Surrogate-model predictions

* molybdenum(100) [Im-3m] on a copper(110) [Fm-3m] substrate: estimated r2SCAN+rVV10 work of separation per unit area 3.93 J/m²
* neodymium hexaboride (111) [Pm-3m] on a V3Sn(100) [Pm-3n] substrate: estimated r2SCAN+rVV10 work of separation per unit area 2.82 J/m²
* P63/mmc Be(0001) on P63/mmc Nb2AlC(0001): estimated r2SCAN+rVV10 work of separation per unit area 4.58 J/m²
* germanium(100) [Fd-3m] on a barium hydride (001) [Pnma] substrate: estimated r2SCAN+rVV10 work of separation per unit area 1.35 J/m²
* cadmium(0001) [P63/mmc] on a lanthanum oxyfluoride (101) [P4/nmm] substrate: estimated r2SCAN+rVV10 (remark: this method failed a lab check: work of separation) work of separation per unit area 0.47 J/m²
* P-6m2 NbN(10-11) on R-3m Sb(0001): estimated r2SCAN+rVV10 work of separation per unit area 1.82 J/m²
* Ba2Nb5O9(001) [P4/mmm] on a rubidium tetrafluoroaluminate (001) [P4/mbm] substrate: estimated r2SCAN+rVV10 (remark: this method failed a lab check: work of separation) work of separation per unit area 0.26 J/m²
* TiRe(111) [Pm-3m] on a platinum(111) [Fm-3m] substrate: estimated r2SCAN+rVV10 work of separation per unit area 5.5 J/m²
* Pd2B(101) [Pnnm] on a Ca3VN3(010) [Cmcm] substrate: estimated r2SCAN+rVV10 (remark: this method failed a lab check: work of separation) work of separation per unit area 1.79 J/m²
* thallium(10-10) [P63/mmc] on an iron diphosphide (101) [Pnnm] substrate: estimated r2SCAN+rVV10 (remark: this method failed a lab check: work of separation) work of separation per unit area 1.3 J/m²
* TaNi2(001) [I4/mmm] on a beryllium aluminate (100) [Pnma] substrate: estimated r2SCAN+rVV10 (remark: this method failed a lab check: work of separation) work of separation per unit area 1.83 J/m²
* niobium-tin(100) [Pm-3n] on a Ba3SnO(100) [Pm-3m] substrate: estimated r2SCAN+rVV10 work of separation per unit area 2.22 J/m²
* tantalum(110) [Im-3m] on a dicalcium silicate (100) [Pnma] substrate: estimated r2SCAN+rVV10 (remark: this method failed a lab check: work of separation) work of separation per unit area 1.02 J/m²
* Pm-3m ScAl3(110) on Amm2 BaTiO3(010): estimated r2SCAN+rVV10 (remark: this method failed a lab check: work of separation) work of separation per unit area 1.9 J/m²
* RuGe(110) [P213] on a KYS2(10-14) [R-3m] substrate: estimated r2SCAN+rVV10 work of separation per unit area 0.8 J/m²
* Fm-3m Pd(110) on P-421m BaS3(100): estimated r2SCAN+rVV10 (remark: this method failed a lab check: work of separation) work of separation per unit area 2.1 J/m²
* titanium monosilicide (001) [Pnma] on a zinc sulfide (111)A [F-43m] substrate: estimated r2SCAN+rVV10 (remark: this method failed a lab check: work of separation) work of separation per unit area 1.4 J/m²
* Fm-3m SrCl2(110) on Ia-3 Sc2O3(110): estimated r2SCAN+rVV10 work of separation per unit area 1.15 J/m²
* cerium(111) on a carbon(001) (diamond structure) substrate: estimated r2SCAN+rVV10 (remark: this method failed its lab check) interface separation energy 3.73 J/m²
* cobalt disilicide (110) [Fm-3m] on a zinc metatitanate (10-14) [R-3] substrate: estimated r2SCAN+rVV10 (remark: this method failed a lab check: work of separation) work of separation per unit area 1.41 J/m²
* niobium digermanide (0001) [P6222] on a chromium aluminum carbide (0001) [P63/mmc] substrate: estimated r2SCAN+rVV10 work of separation per unit area 5.12 J/m²
* Cu3Au(111) [Pm-3m] on a LaNi2(111) [Fd-3m] substrate: estimated r2SCAN+rVV10 work of separation per unit area 2.77 J/m²
* VTc(111) [Pm-3m] on an YNi2(100) [Fd-3m] substrate: estimated r2SCAN+rVV10 work of separation per unit area 3.93 J/m²
* Sr2Nb5O9(001) [P4/mmm] on a V3S(110) [I-42m] substrate: estimated r2SCAN+rVV10 work of separation per unit area 1.98 J/m²